Values estimated by a neural network for materials that may not exist:

ML-hybrid DFT (HSE06) run on triclinic Hf₂Ba₃B₆O₁₆ (space group P1̄, No. 2) finished: ion-clamped dielectric constant = 2.98
ML-r2SCAN+U and HSE06 run on monoclinic FeNiP₄O₁₂ (space group C2/c, No. 15) finished: ion-clamped dielectric constant = 2.64
ML-hybrid DFT (HSE06) run on Bi14O20(SeO4) (space group Cm) finished: ion-clamped dielectric constant = 4.86
ML-r2SCAN and HSE06 run on monoclinic RuLaBa₂O₆ (space group C2/m, No. 12) finished: ion-clamped dielectric constant = 4.96
ML-hybrid DFT (HSE06) run on orthorhombic PH₆CO₆ (space group Iba2, No. 45) finished: ion-clamped dielectric constant = 2.23
ML-DFT (r2SCAN) run on tetragonal BeLa₂O₄ (space group I4/mmm, No. 139) finished: ion-clamped dielectric constant = 4.62
ML-hybrid DFT (HSE06) run on BaCa2P2O8 (space group R-3) finished: ion-clamped dielectric constant = 2.89
ML-hybrid DFT (HSE06) run on orthorhombic Al₂GaLuO₆ (space group Pca2₁, No. 29) finished: ion-clamped dielectric constant = 3.50
ML-B3LYP run on monoclinic SrAl₂P₄O₁₄ (space group P2/c, No. 13) finished: ion-clamped dielectric constant = 2.49
ML-DFT (r2SCAN) run on tetragonal Ra₃GeO₅ (space group I4/mcm, No. 140) finished: r2SCAN electronic dielectric constant = 3.75
ML-DFT (r2SCAN) run on orthorhombic Dy₃CsSe₅ (space group Pnma, No. 62) finished: r2SCAN electronic dielectric constant = 5.78
ML-hybrid DFT (HSE06) run on orthorhombic MgHoCsTe₃ (space group Cmcm, No. 63) finished: ion-clamped dielectric constant = 5.40
ML-DFT (r2SCAN) run on orthorhombic GeLa₃O₄Se₂Br (space group Amm2, No. 38) finished: r2SCAN electronic dielectric constant = 5.17
ML-DFT (r2SCAN) run on monoclinic SrGe₇N₁₀ (space group Pc, No. 7) finished: ion-clamped dielectric constant = 4.67
ML-r2SCAN and HSE06 run on ErTiO3Br (space group C2/m) finished: ion-clamped dielectric constant = 4.23
ML-r2SCAN+U and HSE06 run on monoclinic V₂MnO₆ (space group C2/m, No. 12) finished: ion-clamped dielectric constant = 5.44
ML-hybrid DFT (HSE06) run on K6Zr3Zn6S5O10 (space group C2/m) finished: ion-clamped dielectric constant = 3.88
ML-r2SCAN and PBEsol+U run on cubic PdNa₂H₆ (space group Fm3̄m, No. 225) finished: ion-clamped dielectric constant = 3.46
ML-HSE06, on the structure from r2SCAN+U run on triclinic V₂NbTiSr₄O₁₂ (space group P1̄, No. 2) finished: ion-clamped dielectric constant = 5.81
ML-r2SCAN and r2SCAN+rVV10 run on NaLi3Cl4 (space group I41md) finished: ion-clamped dielectric constant = 2.63
ML-DFT (r2SCAN) run on tetragonal Bi₂Ni₂TiMg (space group I4̄2d, No. 122) finished: r2SCAN electronic dielectric constant = 26.8
ML-DFT (r2SCAN) run on rhombohedral SnLi₆GeSb₆Te₁₄ (space group R3, No. 146) finished: ion-clamped dielectric constant = 19.9
ML-r2SCAN+U and HSE06 run on monoclinic WCoZn₂Ca₃O₉ (space group C2/m, No. 12) finished: ion-clamped dielectric constant = 4.19
ML-hybrid DFT (HSE06) run on monoclinic ordered Mg₀.₅Hg₀.₅Sb (space group P2₁/c, No. 14) finished: ion-clamped dielectric constant = 17.3
ML-DFT (r2SCAN) run on monoclinic BaB₂O₅H₂ (space group P2/c, No. 13) finished: ion-clamped dielectric constant = 2.77
ML-hybrid DFT (HSE06) run on LaTi6O12 (space group Cm) finished: ion-clamped dielectric constant = 5.92
ML-DFT (r2SCAN) run on tetragonal AlAgMg₂Po₄ (space group I4̄2m, No. 121) finished: ion-clamped dielectric constant = 8.02
ML-hybrid DFT (HSE06) run on La2Ti2O5Se2 (space group I4/mmm) finished: ion-clamped dielectric constant = 6.08
ML-r2SCANh run on hexagonal In₂BAs₃O₁₂ (space group P6₃/m, No. 176) finished: ion-clamped dielectric constant = 2.86
ML-DFT (r2SCAN) run on Na8As2Te (space group Immm) finished: r2SCAN electronic dielectric constant = 6.15
ML-hybrid DFT (HSE06) run on tetragonal VN₂O₇ (space group P4̄2₁c, No. 114) finished: ion-clamped dielectric constant = 2.70
ML-DFT (r2SCAN) run on triclinic C₁₆H₁₅F₆N₂P (space group P1̄, No. 2) finished: ion-clamped dielectric constant = 2.68